Machine-learning estimates, not calculations

Within ML-r²SCAN+rVV10, Ni(001)/orthorhombic perovskite-structured NaTaO3(010) (remark: this method failed a lab check: a work of adhesion's change between two substrates) is found to have a separation work of 0.82 J/m². Within ML-r²SCAN+rVV10, the tetragonal TaTe4(110)/cubic VRh3(110) interface is found to have an ideal work of separation (W_sep) of 2.67 J/m². Within ML-r²SCAN+rVV10, the tetragonal Nb5Ge3(110)/HfO2(100) [Pca21] interface (remark: this method failed a lab check: work of separation) is found to have an ideal work of separation (W_sep) of 2 J/m². the cubic RbCl(100)/tetragonal LaOF(001) interface was studied in ML-r²SCAN+rVV10, where its ideal work of separation (W_sep) equals 0.37 J/m².